# Surrogate-model predictions for possibly hypothetical materials (not first-principles results)

- Ti2NbGa3Pt2 [P4/mmm]: ML-r2SCAN meta-GGA ρ × λ (best axis) 12.6 ×10⁻¹⁶ Ω m²
- RaSr5 [C2/m]: ML-r2SCAN meta-GGA ρ × λ (best axis) 33.1 ×10⁻¹⁶ Ω m²